Estimated by a model fitted to DFT

| Formula | Functional | Remark | Result |
|---|---|---|---|
| P6/mmm NbB₂(101̄1)/F4̄3m CdSe(110) interface | estimated r2SCAN+rVV10 | this method failed a lab check: work of separation | work of interfacial separation 0.93 J m-2 |
| Pm3̄m YAg(100)/P6₃/mmc Ta₂GaC(0001) interface | estimated r2SCAN+rVV10 | - | work of interfacial separation 3.46 J m-2 |
| CoAl(110) on NbN(001) (rock salt structure) | estimated r2SCAN+rVV10 | this method has passed no lab check, and failed one on pairs that react | work of separation (WoS) 2.59 J m-2 |
| P63/mmc CuS(0001) on P4/nmm BiOF(001) | estimated r2SCAN+rVV10 | this method failed a lab check: work of separation | work of interfacial separation 0.58 J m-2 |
| P6/mmm TiB2(10-11) on Cmce CoGe2(201) | estimated r2SCAN+rVV10 | - | work of interfacial separation 3.1 J m-2 |
| Fd3̄m TiW(111) [bcc (111)]/P6/mmm SrPd₅(101̄0) interface | estimated r2SCAN+rVV10 | - | work of interfacial separation 5.1 J m-2 |
| P42/mnm MoO2(101) on P-6m2 WC(11-20) | estimated r2SCAN+rVV10 | - | work of interfacial separation 4.01 J m-2 |
| Pm3̄m CoGa(111)/Fd3̄m ZrW₂(111) interface | estimated r2SCAN+rVV10 | - | work of interfacial separation 5.24 J m-2 |
| F4̄3m GaP(110)/Pm3̄m Ca₃SnO(110) interface | estimated r2SCAN+rVV10 | - | work of interfacial separation 0.98 J m-2 |
| Pm3̄m LaSn₃(110)/Cmcm CaAg(010) interface | estimated r2SCAN+rVV10 | - | work of interfacial separation 1.73 J m-2 |
| Ta(110)–Sr-terminated SrHfO₃(010) (orthorhombic perovskite structure) interface | estimated r2SCAN+rVV10 | this method failed a lab check: a work of adhesion's change between two substrates | work of separation (WoS) 1.48 J m-2 |
| Fd3̄m LaRh₂(111)/P4/mmm FePt(100) interface | estimated r2SCAN+rVV10 | - | work of interfacial separation 3.12 J m-2 |
| P6₃/mmc Mg(0001)/Pm3̄m ScPt₃(111) interface | estimated r2SCAN+rVV10 | - | work of interfacial separation 2.87 J m-2 |
| P6₄22 TaSi₂(0001)/P2₁ AsS₂(100) interface | estimated r2SCAN+rVV10 | this method failed a lab check: work of separation | work of interfacial separation 1.84 J m-2 |
| Re(0001)–HfC(001) (rock salt structure) interface | estimated r2SCAN+rVV10 | this method has passed no lab check, and failed one on pairs that react | work of separation (WoS) 3.47 J m-2 |
| Pm3̄m TmIn₃(111)/P4₂/mnm MgSb₂O₆(001) interface | estimated r2SCAN+rVV10 | this method failed a lab check: work of separation | work of interfacial separation 3 J m-2 |
| P3̄m1 TiTe₂(0001)/Cmcm ZrGe₂(010) interface | estimated r2SCAN+rVV10 | - | work of interfacial separation 1.18 J m-2 |
| Pnma LaLuO3(100) on Pnma SrZrO3(001) | estimated r2SCAN+rVV10 | - | work of interfacial separation 2.81 J m-2 |
| Fm3̄m SrO(100)/I4/mmm Ba₂SnO₄(001) interface | estimated r2SCAN+rVV10 | - | work of interfacial separation 0.49 J m-2 |
| P6/mmm YSi₂(112̄0)/Pnma PtSi(101) interface | estimated r2SCAN+rVV10 | - | work of interfacial separation 2.26 J m-2 |
| Pm3̄m PrCd(110)/Cmc2₁ Ge₂ON₂(110) interface | estimated r2SCAN+rVV10 | this method failed a lab check: work of separation | work of interfacial separation 2.55 J m-2 |
| F-43m AlAs(110) on I4/mmm Sr4P2O(001) | estimated r2SCAN+rVV10 | - | work of interfacial separation 0.65 J m-2 |
| Pbam Ru₅Si₃(010)/Fm3̄m Pd(100) interface | estimated r2SCAN+rVV10 | - | work of interfacial separation 4.06 J m-2 |
| In(101)–B-terminated HfB₂(0001) (aluminium diboride structure) interface | estimated r2SCAN+rVV10 | this method has passed no lab check, and failed one on pairs that react | work of separation (WoS) 2.31 J m-2 |
| P-3m1 HfTe2(0001) on Ibam Ba2ZnBi2(110) | estimated r2SCAN+rVV10 | this method failed a lab check: work of separation | work of interfacial separation 0.51 J m-2 |
| Fd-3m Ca2Ta2O7(110) on I4/mmm SrO2(001) | estimated r2SCAN+rVV10 | - | work of interfacial separation 0.81 J m-2 |
| Pm3̄m VTc(111)/F4̄3m GaSb(110) interface | estimated r2SCAN+rVV10 | this method failed a lab check: work of separation | work of interfacial separation 3.11 J m-2 |
| Pnma NiSi(001)/R3̄ Ba₂BiSbO₆(112̄0) interface | estimated r2SCAN+rVV10 | this method failed a lab check: work of separation | work of interfacial separation 2.25 J m-2 |
| I41/amd Sn(110) on Pm-3m LaCd(111) | estimated r2SCAN+rVV10 | - | work of interfacial separation 2.46 J m-2 |
| P4/nmm ZrSiSe(001) on C2/m SrBi2O4(100) | estimated r2SCAN+rVV10 | this method failed a lab check: work of separation | work of interfacial separation 0.3 J m-2 |
| I4/m Zr5Te4(110) on Pmmn Ag3Sn(001) | estimated r2SCAN+rVV10 | - | work of interfacial separation 1.08 J m-2 |
| I4/mcm Cr₅B₃(001)/Pm3̄m BaSnO₃(110) interface | estimated r2SCAN+rVV10 | this method failed a lab check: work of separation | work of interfacial separation 3.44 J m-2 |